Surrogate-model predictions

- monoclinic HfO2 (space group P21/c), complex of a Ba_Hf substitution and a Cr atom at an interstitial site: ML-HSE06 binding energy of the 0 complex 1.5 eV
- wurtzite GaN, Li on Ga's site next to interstitial Cl: estimated HSE06 neutral binding energy 3.98 eV
- zinc-blende GaAs, S-on-As substitution adjacent to a single B atom replacing Ga: ML-HSE06 equilibrium binding energy at the valence band's top -0.27 eV
- diamond cubic Si (space group Fd-3m), substitutional Pd on the Si sublattice paired with interstitial N: estimated HSE06 binding energy (positive if they attract) (Pd_Si(0) + N_i(0) → Pd_Si–N_i(0)) 1.4 eV
- tungstenite (WS2) (space group P63/mmc), Al on W's site next to N on S's site: surrogate HSE06 binding energy of the -1 complex 0.2 eV
- α-Al2O3 (space group R-3c), Nb_Al-V_O pair: ML-HSE06 binding energy of the neutral pair 1.34 eV
- rhombohedral LaAlO3 (space group R-3c), Si substituting for Al in the first coordination shell of substitutional Li on the Al site: ML-HSE06 binding energy (positive if they attract) (Fermi level at mid-gap) 0.46 eV
- In0.5Ga0.5As, with In and Ga in alternate (001) planes (the real alloy is mostly random), B_Ga-Sr_In complex: ML-predicted HSE06 binding energy, neutral complex from neutral partners 0.22 eV
- A-La2O3, Ca on La's site next to Si on La's site: ML-HSE06 energy gain upon Ca_La(-1) + Si_La(-1) → Ca_La–Si_La(-2) 0.08 eV
- 3C-SiC, Zn on C's site next to interstitial H: ML-estimated HSE06 energy lowering upon pairing, Zn_C(0) + H_i(+1) → Zn_C–H_i(+1) 1.38 eV
- InGaZnO4 (space group P2/m), complex of Fe occupying one Zn site and a single Sn atom replacing Ga at nearest-neighbour separation, an ordered alloy: ML-HSE06 binding energy (positive if they attract) (Fermi level at mid-gap) -0.34 eV
- zinc-blende InP, single Cl interstitial immediately neighbouring Fe occupying one In site: ML-HSE06 complex binding energy with E_F at mid-gap 0.96 eV
- h-BN, 1NN complex of Sn occupying one B site with substitutional Ta on the B site: ML-HSE06 equilibrium binding energy at mid-gap 0.81 eV
- alpha-quartz SiO2 (space group P3221), substitutional Ga on the Si site and Sn occupying one Si site on neighbouring sites: estimated HSE06 binding energy in the neutral charge state 0.15 eV
- diamond-cubic Ge, S on Ge's site next to interstitial Ni: estimated HSE06 binding energy for E_F pinned at the conduction band's bottom 0.46 eV
- quartz-type GeO2, complex of a carbon atom occupying a germanium site and a niobium atom occupying a germanium site: ML-predicted HSE06 binding energy when E_F lies at the host's own trapped hole's level -0.05 eV
- hafnon, HfSiO4, one Mg atom in place of a host Hf atom directly beside F at an interstitial site: surrogate HSE06 pair binding energy (Mg_Hf(-1) + F_i(0) → Mg_Hf–F_i(-1)) 1.67 eV
- β-Ga2O3 (space group C2/m), yttrium atom occupying a gallium site beside a Mo_Ga substitution: estimated HSE06 stabilization energy of the pair in Mo_Ga(0) + Y_Ga(0) → Mo_Ga–Y_Ga(0) 0.07 eV
- w-AlN, Fe at a site normally held by Al directly beside a single S atom replacing N: surrogate HSE06 binding energy (positive if they attract) (Fe_Al(-1) + S_N(0) → Fe_Al–S_N(-1)) 0.93 eV
- diamond, nearest-neighbor pair of interstitial sodium and a tin atom occupying a carbon site: surrogate HSE06 binding energy of the pair in charge state +1 0.03 eV
- rutile TiO2, 1NN complex of one H atom in an interstitial position with Sn at a site normally held by Ti: estimated HSE06 binding energy (Fermi level at mid-gap) -0.05 eV